Formula	Space group	System	Theory	Remark	Result
amorphous ZrO₂–TiO₂–HfO₂–Al₂O₃ (54.9 mol% ZrO₂, 25.9 mol% TiO₂, 15.5 mol% HfO₂, 3.6 mol% Al₂O₃)	-	-	ML-r2SCAN	a learned potential made the glass	low-frequency dielectric constant 23.0
Sr₃Cr₂F₁₂	No. 127	-	ML-r2SCAN	-	B_0 62 GPa
amorphous La69W31 oxynitride with 50% N	-	-	ML-r2SCAN+rVV10	a learned potential made the glass	mass per unit volume 6.84 g/cm³
amorphous P₃₁Te₁₆Se₅₃ (at.%)	-	-	ML-r2SCAN+rVV10	a learned potential made the glass	modulus of elasticity in tension 15.5 GPa
IrVO4	Cmcm	(130) surface	ML-r2SCAN+U	-	E_vac − E_VBM 6.21 eV
VMo₅Si₂	No. 115	-	ML-r2SCAN	-	formation energy per atom -0.40 eV/atom
Cr₂AlC (0001) on a Cu₃Ge (100) substrate	-	-	ML-r2SCAN+rVV10	this method failed a lab check	interface separation energy 4.25 J/m2
crystalline W₃TiN₄ on top of amorphous Al₂O₃, with 2 O/nm² at the interface	-	-	ML-r2SCAN	a learned potential made the glass; this method failed a lab check	eWF 4.16 eV
Zn₁₆RhTi₁₅O₄₈	No. 1	-	ML-HSE06	-	predicted band gap E_g 2.39 eV
Fe5Si3	P63/mcm	neutral Fe vacancy, Fe-rich	ML-r2SCAN	-	E_form 1.00 eV
AgScP₂Se₇	No. 14	-	ML-r2SCAN+U	-	G-modulus 11.7 GPa
Sr₂LiNb₄VO₁₅	No. 2	-	ML-r2SCAN	-	r2SCAN electronic dielectric constant 4.46